ML-r2SCAN+rVV10 predicts that the BiNi2(211) surface [Fd-3m] has an E_vac − EF of 4.27 eV.
ML-DFT-r2SCAN predicts that the (104) surface of La5Zn3 [P4/mmm] has an E_vac − EF of 3.06 eV.